Approximate values: calculated results with some random noise added.

This section concerns K migration by the interstitial mechanism in HfO2 (P21/c, monoclinic, charge +1), whose migration energy barrier along the [0 1 0] direction in approximate HSE is 2.4 eV.
Checked the approximate HSE migration energy in the (0 0 1) plane for S migration by the interstitial mechanism in La2O3 (P-3m1, hexagonal, charge +2) and got about 1.56 eV.
Result for diffusion of Ag-site Nb via Ag vacancies in Ag, approximate r²SCAN level, energy barrier for three-dimensional migration: about 0.91 eV.
Evaluating the energy barrier for three-dimensional migration for Mg migration by the vacancy mechanism in ZnS (F-43m, zinc-blende, on Zn's site, paired with a vacancy of Zn, charge -2) with approximate HSE gives 1.0 eV.
In the case of H_i diffusion in wurtzite BeO (charge state +1), the migration energy in the (0 0 1) plane from approximate r²SCAN is about 0.77 eV.
Density functional theory with approximate HSE puts the energy barrier for three-dimensional migration for diffusion of S-site Cl via S vacancies in zinc-blende ZnS (charge state +3) (remark: The guest and the vacancy have formal charges of one sign, so they may repel, and be kept together only by the definition) at 1.60 eV.
For reference, the approximate r²SCAN migration energy barrier along the [0 0 1] direction for Sn_i diffusion in zircon-type ZrSiO4 (charge state +4) (remark: In r2SCAN a form with the displaced host atom further from the guest, or the host further rearranged, lies up to 0.6 eV below the lowest compact form) is 0.81 eV.
We report the approximate HSE energy barrier for three-dimensional migration for Br_i diffusion in GaP (charge state -1) (remark: The lowest form's or the saddle's largest moves, in the smaller cell and then in HSE06, add up to over 0.8 Å, so HSE06's value is less sure) as 1.2 eV.
With exchange and correlation described by approximate HSE, the migration energy in the (0 0 1) plane for Zn migration by the interstitial mechanism in BeO (P63mc, wurtzite, charge +2) is about 1.52 eV.
Method: approximate r²SCAN; property: energy barrier for three-dimensional migration; structure: diffusion of Si-site O via Si vacancies in Si (charge state -1, unpaired electrons: 1) (remark: The program warned of excitonic_instability at the lowest form or on the highest hop, so an electronic state may not be the lowest; In HSE06 the form with 3 unpaired electrons is 0.09 eV lower, and its own barrier is 2.28 eV); value: about 1.74 eV.
Using approximate r²SCAN, we find that the migration energy barrier along the [0 0 1] direction for Pt_i diffusion in α-quartz GeO2 (charge state 0) is about 1.22 eV.
Applied to Cr_i diffusion in monoclinic ZrO2 (charge state +3, unpaired electrons: 3), approximate HSE gives the migration energy barrier along the [1 0 1] direction as about 2.4 eV.
Note on Si migration by the vacancy mechanism in Pt (Fm-3m, fcc, on Pt's site, paired with a vacancy of Pt) (remark: The final single points moved r2SCAN's barrier by -0.10 eV, so it depends on the k-points, or on which electronic state a run finds): energy barrier for three-dimensional migration with approximate r²SCAN is 0.2 eV.
For Mn_i diffusion in AlN (charge state +2, unpaired electrons: 5), approximate HSE gives the migration energy in the (0 0 1) plane as about 1.95 eV.
For diffusion of Ti-site Mg via Ti vacancies in anatase TiO2 (charge state -6) (remark: The guest and the vacancy have formal charges of one sign, so they may repel, and be kept together only by the definition), approximate r²SCAN gives the migration energy barrier along the [0 1 0] direction as 2.24 eV.
The approximate r²SCAN migration energy barrier along the [0 0 1] direction for Cu_i diffusion in zircon-type HfSiO4 (charge state +1) is about 0.32 eV.
